These calculated values have been blurred a little, so none is exact

HfO2 in Pca21, Sr–F complex (Sr_Hf–F_O); approximate HSE06 hybrid DFT; binding energy E_b (neutral defects, isolated defects minus complex) 4.69 eV
α-quartz SiO2 in P3221, Mg on Si's site next to N on O's site; approximate HSE06 hybrid DFT (remark: Mg_Si–N_O can rearrange into a lower defect); (-2/-1) CTL above the VBM 5.3 eV